Learned estimates of DFT results for materials that may not exist (not simulated directly).

ML-r2SCAN+rVV10 run on Tl₂Pb₂Se₃(100) (C2/m, no. 12) finished: specific surface energy = 0.27 J/m2
ML-r2SCAN+rVV10 run on CrNb₂Ge₆ (C2/m, no. 12) (remark: without LO-TO splitting) finished: highest Γ-point phonon frequency = 290 cm-1
ML-r2SCAN+rVV10 run on orthorhombic HfSi₂ (001)/cubic RuAl (110) interface (remark: this method failed a lab check) finished: work of interfacial separation = 4.09 J/m2
ML-r2SCAN+rVV10 run on Sn (100) in contact with La₂SiO₅ (100) (remark: this method failed a lab check) finished: work of separation (WoS) = 0.70 J/m2